crystal	space group	method	result
Ba2AgZnSb2	P-6m2	ML-r²SCAN+rVV10	reflectivity at the dip wavelength 34 %
KPrTe4	P4/nbm	ML-r²SCAN+rVV10	66 component of the elastic stiffness tensor in Voigt notation 40 GPa
LiTa4Ge7Pt6	P2	ML-r2SCAN meta-GGA	ρ × λ (worst axis) 75 ×10⁻¹⁶ Ω m²
PdGa3Cu2	P-3m1, trigonal	ML-r2SCAN meta-GGA	shear-wave speed cs 1.9 km s⁻¹